Output of a DFT surrogate for known or invented materials:

compound, space group, system, functional, remark, result
MnHAlO3, P21/c, -, ML-r2SCAN+U+rVV10, -, estimated band gap Eg 3.50 eV
Zr, P63/mmc, dilute Ag solute, ML-r²SCAN, -, solution energy referenced to the solute's elemental chemical potential 0.29 eV
Sr3DySi2RhO10, R-3c, -, ML-r²SCAN, -, electronic part of the relative permittivity (εel) 3.77
ScPdAl, Pnma, -, ML-PBEsol, -, resistivity ρ at 300 K 32.8 μΩ cm
"melt-quenched amorphous Si–Ta–Ca–O–N (22.5 at.% Si, 14.5 at.% Ta, 1.1 at.% Ca, 20.4 at.% O and 41.4 at.% N)", -, -, ML-r2SCAN+rVV10, a learned potential made the glass, Young's modulus of elasticity 155 GPa
Ni2Ti3O8, C2/m, Nb on Ti's site, ML-r2SCAN with HSE06 band edges, further charges may be stable, (+/0) charge transition level above the VBM 3.19 eV
Sb (0001) on top of ZrO2 (−111) (baddeleyite structure), -, -, ML-r2SCAN+rVV10 with HSE06 band edges, -, barrier height ΦBn 1.68 eV
tetragonal MoSi2 (110)/tetragonal BaAl2Te4 (100), -, -, ML-r2SCAN+rVV10, this method failed a lab check, W_sep 0.71 J m-2
Ba2Au4Ga3Al, P-4m2, -, ML-r²SCAN, -, shear modulus G 20.3 GPa
amorphous Si78Ba12Sr10 oxynitride with 35% N, -, -, ML-r2SCAN with HSE06's shift, a learned potential made the glass; this method failed a lab check, estimated E_Tauc 5.10 eV
AlSb on amorphous SiO2, -, -, ML-r²SCAN, a learned potential made the glass, unrelaxed W_sep 0.77 J m-2
Ni4CuAl(01-1) surface, P-1, -, ML-r²SCAN, -, surface energy γ 2.06 J m-2